Machine-learning estimates, not calculations

crystal & method & remark & work of separation [J/m²] \\
\hline
Ge(100) [Fd$\bar{3}$m]/NaAlF$_4$(010) [Cmcm] interface & ML-predicted r2SCAN+rVV10 & - & 0.2 \\
I4/mmm Y2BiO2(001) on Cmcm NiB(111) & ML-predicted r2SCAN+rVV10 & - & 2.82 \\
Al$_5$C$_3$N(0001) [P6$_3$/mmc]/Ba$_2$CaWO$_6$(101) [I4/m] interface & ML-predicted r2SCAN+rVV10 & - & 1.05 \\
TiSi$_2$(001) [Cmcm]/CdS(110) [F$\bar{4}$3m] interface & ML-predicted r2SCAN+rVV10 & this method failed a lab check: work of separation & 0.94 \\
La(001) on Ti-ended TiB2(0001) (aluminium diboride structure) & ML-predicted r2SCAN+rVV10 & this method has passed no lab check, and failed one on pairs that react & 2.63 \\
P4/nmm TaMoN(001) on I4/mmm In(101) & ML-predicted r2SCAN+rVV10 & - & 1.27 \\
TaSb$_2$(10$\bar{1}$) [C2/m]/Ta$_2$C(01$\bar{1}$1) [P$\bar{3}$m1] interface & ML-predicted r2SCAN+rVV10 & - & 1.87 \\
Pnma SrGd2O4(001) on Fm-3m Rb2O(100) & ML-predicted r2SCAN+rVV10 & - & 0.58 \\
Pbca PdSe2(001) on P63mc InN(11-20) & ML-predicted r2SCAN+rVV10 & - & 0.74 \\
Pt$_6$Si$_5$(001) [P2$_1$/m]/FeAl$_6$(001) [Cmcm] interface & ML-predicted r2SCAN+rVV10 & - & 3.4 \\
NbIr$_3$(110) [Pm$\bar{3}$m]/Mo$_3$Al$_2$C(110) [P4$_1$32] interface & ML-predicted r2SCAN+rVV10 & - & 5.55 \\
Cr$_3$Si(100) [Pm$\bar{3}$n]/Zr$_9$S$_2$(001) [I4$_1$/amd] interface & ML-predicted r2SCAN+rVV10 & - & 4.06 \\